Estimates, from a fitted model

# ML-estimated highest Γ-point phonon frequency [cm⁻¹]; ML-estimated Debye temperature [K]
C2/m Y0.94Sc0.06CI is 1600 197
yttrium aluminum iron oxide YAl0.8Fe0.2O3 is 760 642
Mn2CO4 is 1500 465
lutetium ruthenium antimonide LuRu4Sb12 is 240 263
NdBN2 is 1500 446
TiFeBi0.97Nd0.03PbO6 is 710 322
SnAu3 intermetallic is 140 144
K2Sr8CdH16N8 is 2200 341
calcium iridium platinum oxide CaIr0.6Pt0.4O3 is 680 385
LuOF is 550 380
Se4SnZr is 260 198
Cs2As3 is 280 135
thulium manganese magnesium oxide Tm2MnMgO6 is 680 488
Cd(ClO3)2 is 1100 230
K2LiAl0.99Mo0.01F6 is 570 473
Ca3BO3As0.92P0.08 is 1300 436
PdN2 is 1100 421
Mg3TaGaI6O22 is 890 285
potassium cesium palladium fluoride K0.42Cs1.58PdF6 is 600 169
potassium silver boride KAgB2 is 1400 278
Pr3TlFe3ReO13 is 790 362
AsSe2NF10 (#61) is 1100 184
beryllium aluminum hydride BeAl2H8 is 2300 466
Zn0.9Sb0.1O is 620 405
SnC2N3 is 2000 294
BaBrCl is 170 197
cadmium gallium bismuth oxide CdGa1.85Bi0.15O4 is 720 395
manganese lead selenide Mn3PbSe4 is 210 186
CaGe2(BO4)2 is 1100 563
AlAsSe4 is 370 180
Gd3W(BrO2)3 (#176) is 740 286
silver oxide AgO2 is 730 308